Surrogate-model predictions for materials that may not exist (not first-principles results):

| formula | symmetry | system | method | remark | result |
|---|---|---|---|---|---|
| yttrium gallium oxide (YGaO₃) | Pnma | 300 K | ML-r2SCAN | - | median speed (heat carriers) 3.6 km/s |
| SrV2IrO6(O2) | P-1 | - | ML-r2SCAN+U | - | largest spin moment within a sphere 0.5 μB |
| FeAs₂ (010) with a TiSi₂ (001) (Fddd) overlayer | - | - | ML-r2SCAN+rVV10 | - | shortest distance across 2.4 Å |
| cobalt gallium boride (CoGaB) | C2/c | - | ML-r2SCAN | - | density 7.2 g/cm³ |
| copper vanadium oxide (Cu₃V₂O₈) | P-42₁m | (100) surface, from the bulk band edges | ML-HSE06 | - | electron affinity 5.2 eV |
| Co2AsO3(PO4) | Cm | - | ML-r2SCAN+U and HSE06 | - | largest longitudinal e 1.0 C/m² |
| lanthanum cobalt germanide (LaCoGe₂) | Cmcm | - | ML-r2SCAN | - | least unscreened plasma energy over polarisations 2.0 eV |
| strontium tantalum copper germanide (Sr₂TaCu₃Ge₄) | P-4m2 | - | ML-r2SCAN | - | reflectance (550 nm) 51 % |
| calcium nickel copper nitride (Ca₄Ni₂CuN₅) | C2/m | - | ML-r2SCAN | - | interband ε2 (0.5 eV) 7 |
| Nb (110) on W₂C (111) (ζ-Fe2N structure) | - | - | ML-r2SCAN+rVV10 | this method failed a lab check | work of adhesion (at most twice the metal's surface energy) 4.4 J/m² |
| MnCu₅Al intermetallic | P4/mmm | - | ML-r2SCAN | - | largest spin moment within a sphere 3.9 μB |
| CuSbS₂ (001)/Cs₂PtC₂ (10-10) heterojunction | - | - | ML-r2SCAN+rVV10 with HSE06 band edges | - | conduction offset (film less substrate) -1.3 eV |